Predictions of a model fitted to DFT for real and hypothetical materials.

We ran ML-DFT-r2SCAN on the (100) face of monoclinic barium calcium carbonate (BaCa(CO₃)₂) (space group #11) (from the bulk band edges) and found that its ionization energy is 6.17 eV.
We ran ML-DFT-r2SCAN on trigonal Ni₄Nb₂O₉ (space group #158) and found that its static permittivity is 16.2.
When FeCu4S4·2H2O (space group R-3) is calculated with ML-r2SCAN+U+rVV10, the mean electron mass is 3.7 m_e.
We ran ML-DFT-r2SCAN on triclinic Ba₂K₂SeSF₂ (space group #1) and found that its electronic permittivity is 3.36.
We ran ML-DFT-r2SCAN on a-Zn₃₅.₉Ta₅.₈In₃.₁O₅₅.₂ (remark: a learned potential made the glass) and found that its static dielectric constant is 15.0.
We ran ML-r2SCAN+rVV10 on monoclinic Cu₂CdGe₃S₈ (space group #3) and found that its bulk modulus is 50.7 GPa.
When V(110) on PbWO₄(001) is calculated with ML-r2SCAN+rVV10 with HSE06 band edges, the electron barrier is 1.18 eV.
We ran ML-DFT-r2SCAN on the (101) face of orthorhombic calcium magnesium silicide (CaMgSi) (space group #62) and found that its surface energy is 0.91 J/m2.
When orthorhombic Na₂Pr₃Zr₂Fe₃Sb₁₁ (space group #38) is calculated with ML-DFT-r2SCAN, the plasma frequency is 2.86 eV.
We ran ML-DFT-r2SCAN on rhombohedral ordered Al₀.₂₅Ga₀.₇₅Ir (space group #146) and found that its energy of formation is -0.53 eV/atom.
When monoclinic K₂CeTmNiS₅ (space group #8) is calculated with ML-DFT-HSE06 (remark: 4f levels left out), the predicted band gap is 1.96 eV.
We ran ML-DFT-r2SCAN on Ge and Pd on each other's sites in SrPdZnGe2 (space group I-4m2) (charge: 0) and found that its energy to exchange two nearby atoms is 0.47 eV.
We ran ML-DFT-r2SCAN on the (310) face of tetragonal bismuth scandate (BiScO₃) (space group #87) (from the bulk band edges) and found that its ionization energy is 5.67 eV.
We ran ML-r2SCAN+rVV10 on a neutral Sn vacancy in In13Ga14Sn2P27 (space group R3) (Sn-rich) and found that its defect formation energy is 0.89 eV.
When GaAs/In0.125Al0.0625Ga0.8125As0.75P0.25 on GaAs(001) is calculated with ML-HSE06 with spin–orbit coupling (remark: this method failed a lab check), the hole barrier from the first layer into the second is 0.11 eV.
We ran ML-DFT-r2SCAN on the (101) surface of Na2Li4CaZrP4Os2 (space group P4mm) and found that its work function is 3.09 eV.
When the interface of AlGaP (Al content 81.25%) with AlGaAs (Al content 25%), (001) orientation, at the in-plane lattice constant of GaAs is calculated with ML-HSE06 with spin–orbit coupling (remark: this method failed a lab check), the electron barrier from the first layer into the second is 0.43 eV.
When BaPdIn (space group Pbcm) is calculated with ML-DFT-r2SCAN, the predicted band gap is 0.00 eV.
We ran ML-DFT-r2SCAN on a-YBP (atomic ratio Y:B:P = 11:74:15) (remark: a learned potential made the glass) and found that its formation energy is -0.27 eV/atom.
We ran ML-DFT-r2SCAN on Pt5Au4 (space group P-3m1) and found that its mean linear thermal expansion at 300 K is 12.0 ppm/K.
When the interface of In₀.₀₆₂₅Ga₀.₉₃₇₅As₀.₆₂₅Sb₀.₃₇₅ with MgS, (001) orientation, at the in-plane lattice constant of InP is calculated with ML-HSE06 with spin–orbit coupling (remark: this method failed a lab check), the electron barrier from the first layer into the second is 0.78 eV.
When a crystalline W₃AlC₄/Al₂O₃ stack is calculated with ML-DFT-r2SCAN (remark: a learned potential made the glass; this method failed a lab check), the effective work function is 4.05 eV.
When crystalline NbTiN2 on amorphous Al2O3 with 4.5 O/nm² between them is calculated with ML-DFT-r2SCAN (remark: a learned potential made the glass; this method failed a lab check), the effective work function is 5.30 eV.
When Sb/GaSb(110) is calculated with ML-DFT-r2SCAN, the interface energy is 0.53 J/m².